Approximate values from a learned model (not first-principles results)

We ran ML-DFT (r2SCAN) on rhombohedral InO6SbZn2 (R3, No. 146) and found that its largest shear component of the piezoelectric strain tensor is 6.8 pC/N.

When tetragonal FK5O16Si4Tb4 (I-4, No. 82) is calculated with ML-DFT (r2SCAN), the largest shear component of the piezoelectric strain tensor is 3.7 pC/N.

When rhombohedral AlCoP2Se6 (R3, No. 146) is calculated with ML-r2SCAN+rVV10 and r2SCAN, the largest shear component of the piezoelectric strain tensor is 5.1 pC/N.

We ran ML-DFT (r2SCAN) on SrZnS2 (Cm) and found that its largest shear component of the piezoelectric strain tensor is 30.0 pC/N.

When monoclinic GaO7Sr4 (P21, No. 4) is calculated with ML-r2SCAN and HSE06, the largest shear component of the piezoelectric strain tensor is 6.8 pC/N.

We ran ML-DFT (r2SCAN) on rhombohedral Mg4O11Ta2Ti (R3c, No. 161) and found that its largest shear component of the piezoelectric strain tensor is 19.9 pC/N.

When hexagonal CuLa3PbSe7 (P63, No. 173) is calculated with ML-r2SCAN+rVV10 and r2SCAN, the largest shear component of the piezoelectric strain tensor is 43 pC/N.

When tetragonal FGe4Na5O16Tb4 (I-4, No. 82) is calculated with ML-DFT (r2SCAN), the largest shear component of the piezoelectric strain tensor is 6.1 pC/N.

We ran ML-DFT (r2SCAN) on orthorhombic MgGeH13C18N5 (Pna21, No. 33) and found that its largest shear component of the piezoelectric strain tensor is 8.2 pC/N.

We ran ML-r2SCAN+rVV10 and r2SCAN on rhombohedral BiCuP2Se6 (R3, No. 146) and found that its largest shear component of the piezoelectric strain tensor is 26.4 pC/N.

We ran ML-DFT (r2SCAN) on Li2MgSiSe2S2 (Fmm2) and found that its largest shear component of the piezoelectric strain tensor is 13.9 pC/N.

We ran ML-r2SCAN+U and HSE06 on trigonal F6GaLuV (P312, No. 149) and found that its largest shear component of the piezoelectric strain tensor is 6.5 pC/N.

We ran ML-r2SCAN+rVV10 and r2SCAN on tetragonal In3NiP2Te2 (P-4m2, No. 115) and found that its largest shear component of the piezoelectric strain tensor is 2.69 pC/N.

We ran ML-r2SCAN+U and HSE06 on monoclinic Fe2Ge4O14Ra3 (C2, No. 5) and found that its largest shear component of the piezoelectric strain tensor is 25.1 pC/N.

We ran ML-DFT (r2SCAN) on rhombohedral BeSe (R3m, No. 160) and found that its largest shear component of the piezoelectric strain tensor is 4.0 pC/N.

We ran ML-r2SCAN+rVV10 and r2SCAN on triclinic B12BiP2Si (P1, No. 1) and found that its largest shear component of the piezoelectric strain tensor is 1.89 pC/N.

When monoclinic Au2PSe3 (Cc, No. 9) is calculated with ML-DFT (r2SCAN), the largest shear component of the piezoelectric strain tensor is 22.5 pC/N.

When Zn4Se3S (P-43m) is calculated with ML-DFT (r2SCAN), the largest shear component of the piezoelectric strain tensor is 0.74 pC/N.

We ran ML-DFT (r2SCAN) on orthorhombic In3LaO7Sr (Cmm2, No. 35) and found that its largest shear component of the piezoelectric strain tensor is 19.1 pC/N.

We ran ML-r2SCAN+U and HSE06 on tetragonal NiO4Tm (I4122, No. 98) and found that its largest shear component of the piezoelectric strain tensor is 1.70 pC/N.

When RaGaON (Pca21) is calculated with ML-DFT (r2SCAN), the largest shear component of the piezoelectric strain tensor is 7.0 pC/N.

We ran ML-r2SCAN+rVV10 and r2SCAN on orthorhombic Ag3Se2TaTe2 (Cmm2, No. 35) and found that its largest shear component of the piezoelectric strain tensor is 10.5 pC/N.

When cubic S2Se3Te3Zn8 (P-43m, No. 215) is calculated with ML-DFT (r2SCAN), the largest shear component of the piezoelectric strain tensor is 0.76 pC/N.

We ran ML-DFT (r2SCAN) on Zn4Se3Te (R3m) and found that its largest shear component of the piezoelectric strain tensor is 0.99 pC/N.

We ran ML-DFT (r2SCAN) on orthorhombic Ag2BaS4Sn (I222, No. 23) and found that its largest shear component of the piezoelectric strain tensor is 5.6 pC/N.

We ran ML-r2SCAN and HSE06 on K2Cr10InBi3Se22 (I-4) and found that its largest shear component of the piezoelectric strain tensor is 9.0 pC/N.

We ran ML-r2SCAN+rVV10 and r2SCAN on orthorhombic CdMgSe2 (Pna21, No. 33) and found that its largest shear component of the piezoelectric strain tensor is 13.5 pC/N.

We ran ML-r2SCAN+U and HSE06 on monoclinic Al3Cu2FeO8 (P21, No. 4) and found that its largest shear component of the piezoelectric strain tensor is 1.34 pC/N.

When orthorhombic GdLa2Nb3O12 (Pmn21, No. 31) is calculated with ML-DFT (r2SCAN), the largest shear component of the piezoelectric strain tensor is 21.2 pC/N.

When Mg3Si14P28H18W9 (R3m) is calculated with ML-DFT (r2SCAN), the largest shear component of the piezoelectric strain tensor is 3.02 pC/N.

When Li2FeGeSe4 (Pc) is calculated with ML-r2SCAN and HSE06, the largest shear component of the piezoelectric strain tensor is 6.6 pC/N.

We ran ML-DFT (r2SCAN) on tetragonal AgAlGeS4 (I-4, No. 82) and found that its largest shear component of the piezoelectric strain tensor is 10.6 pC/N.